However they are worded, all statements below give machine-learned estimates of the named method's results, not calculations or measurements. Some random noise has been added.

Here the complex binding energy for neutral pair from neutral constituents (positive if bound) for Br on Si's site next to Zn on Si's site in diamond cubic Si (Fd-3m) is given by estimated HSE as 2.5 eV.
As for a complex of a substitutional Br impurity and a substitutional Mo impurity (BrSi–MoSi) in diamond cubic Si (Fd-3m, cubic), the binding energy (positive if they attract) (between neutral defects) with estimated HSE comes out at 2.16 eV.
Here the binding energy (positive if they attract) (between neutral defects) for a nearest-neighbor Mo_La–Au_La pair in hexagonal La2O3 (P-3m1) is given by estimated HSE as 1.7 eV.
The value we adopt for the estimated r²SCAN relaxed interfacial work of separation of an overlayer of nickel(001) on TiO2-terminated cubic perovskite-type barium titanate (001) with sulfur at a dose of 8.8e14 cm^-2 at the buried interface (remark: not checked against measurements) is about 0.00 J m-2.
With the estimated HSE functional, the interstitial-to-cluster binding energy for one ruthenium atom in an interstitial position held at a vacancy whose nearest neighbours include three Sn in Ge (remark: all defects neutral) works out to about 2.8 eV.
